Estimates, from a fitted model

Columns: ML-estimated highest phonon frequency [cm⁻¹]; ML-estimated atomic volume Ω [Å³]; ML-estimated Debye temperature [K]
Br<sub>2</sub>GaNbO<sub>12</sub>Sm<sub>6</sub> is 746 15.5 360
AsSe3Zn is 299 24 200
Zn<sub>2</sub>Re<sub>2</sub>O<sub>7</sub> is 727 10.9 480
Hf(VO4)Cl is 936 16.0 330
K<sub>2</sub>Ge<sub>2</sub>Pb<sub>2</sub>O<sub>7</sub> is 793 17.5 250
ZnGaCoO4 is 680 10.1 550
Ba<sub>5</sub>C<sub>4</sub>N<sub>2</sub>F<sub>12</sub> is 1388 16.4 230
Na<sub>6</sub>Sn<sub>2</sub>S<sub>3</sub>O<sub>14</sub> is 1129 13.0 370
CdMo<sub>2</sub>SO<sub>10</sub> is 1176 14.4 300
LiLaV2O7 is 966 13.2 370
Cu2.1Al0.9O4 is 714 9.8 520
NaTeNO<sub>3</sub>F<sub>4</sub> is 1308 14.3 220
Cs2AlZnAg3F10 is 609 15.7 250
Mo0.99Cu0.01O2 is 711 11.0 590
Nd4Bi2O9 is 619 16.4 300
Ca2Tm2ZnN4 is 654 14.5 420
Pt<sub>3</sub>Se<sub>4</sub> is 228 19.6 220
monoclinic Rb<sub>2</sub>ReI<sub>6</sub> (Pc) is 194 40 100
orthorhombic Ni<sub>0.2</sub>Cu<sub>0.8</sub>GeS (Pca2<sub>1</sub>) is 355 17.1 340
orthorhombic SmHoS<sub>3</sub> (Pnma) is 328 23 280
Sm<sub>3</sub>Al<sub>3</sub>Ge<sub>6</sub>O<sub>17</sub> is 846 12.4 480
Ta<sub>0.8</sub>Zr<sub>0.2</sub>N is 669 10.8 510
BaB<sub>2</sub> is 826 18.4 370
AgBi<sub>4</sub>SbP<sub>2</sub>Se<sub>12</sub> is 367 27 160